Learned estimates of DFT results for materials that may not exist (not calculations).

We ran ML-r2SCAN+rVV10 on Ni(001) deposited on Ta3N5(011) (pseudobrookite type) (remark: this method failed a lab check) and found that its ideal work of separation is 2.35 J/m².